{"formula": "CaPdSeO6", "sg": "P-31c", "xc": "ML-HSE06", "ε_inf": 4.5}
{"formula": "Al5C3N", "sg": "P6_3mc, hexagonal", "case": "S replacing N (S_N), at the allowed chemical potentials that minimize its formation energy", "xc": "ML-r2SCAN with HSE06 band edges", "remark": "further charges may be stable", "formation energy with the Fermi level at midgap [eV]": 1.0}
{"formula": "CuHo3GeS7(10-10) slab", "sg": "P6_3, hexagonal", "xc": "ML-r2SCAN", "remark": "4f levels left out", "IP [eV]": 5.8}
{"formula": "glassy Mg/Ti-doped SiO2 (14 cation % Mg and 8 cation % Ti)", "xc": "ML-r2SCAN", "remark": "a learned potential made the glass", "static dielectric constant": 5.1}
{"formula": "KAsO", "sg": "C2, monoclinic", "case": "Ba replacing K (Ba_K)", "xc": "an ML model of the study of a defect (r2SCAN, against HSE06's band edges, with one trapped carrier's self-interaction removed)", "remark": "further charges may be stable", "formation energy of the defect with the Fermi level at mid-gap, under growth conditions that favour it [eV]": 0.7}
{"formula": "Sr3LiAs2H", "sg": "Pnma, orthorhombic", "xc": "ML-r2SCAN", "static dielectric constant": 16}
{"formula": "In0.1875Al0.6875Ga0.125P/Hg0.25Cd0.75S0.4375Se0.5625 on InP(001)", "xc": "ML-HSE06 with spin–orbit coupling", "remark": "this method failed a lab check", "valence band lineup (In0.1875Al0.6875Ga0.125P measured from Hg0.25Cd0.75S0.4375Se0.5625) [eV]": 0.3}
{"formula": "Sb (01-12) contact to MoSi2N4 monolayer", "xc": "ML-r2SCAN+rVV10 with HSE06 band edges", "remark": "this method failed a lab check", "Schottky barrier Φ_n [eV]": 0.5}
{"formula": "Mg6Sc5Zr(011) slab", "sg": "Immm, orthorhombic", "xc": "ML-r2SCAN", "surface energy σ [J/m^2]": 1.2}
{"formula": "MnSmO3", "sg": "C2/m, monoclinic", "xc": "ML-r2SCAN+U", "remark": "4f levels left out", "predicted band gap [eV]": 1.0}
{"formula": "Pt5Sn2Ag5MgLa6", "sg": "P2_1, monoclinic", "xc": "ML-r2SCAN", "formation enthalpy [eV/atom]": -0.8}
{"formula": "Ca26MgO54", "sg": "I4/mmm, tetragonal", "xc": "ML-r2SCAN", "hole effective mass [m_e]": 4}
{"formula": "interface of SrTi0.75Ge0.25O3 with AgNbO3, coherently strained to (001)-oriented LaAlO3", "xc": "an ML model of a dielectric-dependent hybrid with spin–orbit coupling", "remark": "this method failed a lab check", "valence band lineup (SrTi0.75Ge0.25O3 measured from AgNbO3) [eV]": -1.0}
{"formula": "interface of HgMgS (Hg content 31.25%) with ZnSeTe (Te content 12.5%), coherently strained to (001)-oriented AlAs", "xc": "ML-HSE06 with spin–orbit coupling", "remark": "this method failed a lab check", "valence band lineup (Hg0.3125Mg0.6875S measured from ZnSe0.875Te0.125) [eV]": -1.1}
{"formula": "HgS", "sg": "P3_221, trigonal", "case": "H in an interstitial position (H_i), at the allowed chemical potentials that minimize its formation energy", "xc": "ML-r2SCAN+rVV10 with HSE06 band edges", "remark": "further charges may be stable", "formation energy with the Fermi level at midgap [eV]": 1.0}
{"formula": "a-TaZnBaON (17.2 at.% Ta, 14.5 at.% Zn, 7.4 at.% Ba, 53 at.% O and 7.9 at.% N)", "xc": "ML-r2SCAN with HSE06's shift", "remark": "a learned potential made the glass; this method failed a lab check", "predicted band gap energy by the Tauc method [eV]": 4.0}
{"formula": "InScLa2S6", "sg": "P2_1/c, monoclinic", "case": "for T = 300 K", "xc": "ML-r2SCAN", "isotopically pure κ_ph [W/m·K]": 1.7}
{"formula": "Pb (100) contact to SnS2 monolayer", "xc": "ML-r2SCAN+rVV10", "work per unit area to rigidly separate the interface [J/m^2]": 0.5}
{"formula": "MoNbSr2O6", "sg": "P-3c1, trigonal", "xc": "ML-r2SCAN+U", "shear modulus [GPa]": 76}
{"formula": "Mg2GeS4", "sg": "Pnma, orthorhombic", "case": "Ni replacing Ge (Ni_Ge)", "xc": "an ML model of the study of a defect (r2SCAN, against HSE06's band edges)", "remark": "further charges may be stable", "formation energy of the defect with the Fermi level at mid-gap, under growth conditions that favour it [eV]": 1.5}
{"formula": "Rh12Zr3Sc", "sg": "P4/mmm, tetragonal", "xc": "ML-r2SCAN", "formation enthalpy [eV/atom]": -0.7}
{"formula": "ordered Ta6Mo0.75W0.25", "sg": "P4/n, tetragonal", "xc": "ML-r2SCAN+rVV10", "plasma frequency ω_p [eV]": 6.2}
{"formula": "Bi2Sc3AcO9", "sg": "P2/m, monoclinic", "xc": "ML-r2SCAN", "static dielectric constant": 36}
{"formula": "ZnCa2AsP", "sg": "Cmc2_1, orthorhombic", "xc": "ML-r2SCAN", "static dielectric constant": 17}